Machine-learning estimates, not calculations

[ML-estimated r2SCAN+rVV10] R-3m NaErS2 (0001) deposited on P6_3mc cadmium selenide (11-20): ideal work of separation = 0.31 J/m^2
[ML-estimated r2SCAN+rVV10] I4/mcm Ta2Ni(211) on Fm-3m Fe3Si(100): ideal work of separation = 5.31 J/m^2